Estimates for ideal, clean interfaces

| Crystal | Theory | Remark | Ideal work of separation [J/m2] |
|---|---|---|---|
| tetragonal PdHg (101)/monoclinic ZnWO4 (010) junction | ML-estimated r²SCAN+rVV10 | this method failed a lab check: work of separation | 0.6 |